# Approximate values from a learned model for materials that may not exist (not calculations)

Task: estimate the ML-r2SCAN+rVV10 with HSE06 band edges result for Rh(001) on rock salt-structured BaO(110).
Answer: electron barrier 1.01 eV